YRh2(100) (Fd-3m) on a MgTe2(110) (Pa-3) substrate; ML-r2SCAN+rVV10 with HSE06 band edges (remark: this method failed a lab check); ΦBn: 0.7 eV
K3Co2TaN4 [P-1], neutral N vacancy, N-rich; ML-r2SCAN; formation energy E_f: 2.6 eV
MgCd4Te5 [R3m], In_{Mg}, at the chemical potential limit most favorable to the defect; ML-r2SCAN+rVV10 with HSE06 band edges (remark: further charges may be stable); formation energy with the Fermi level at midgap: 0.1 eV
CaIrBe [P4/nmm], (110) surface; ML-r2SCAN; vacuum work function: 3.3 eV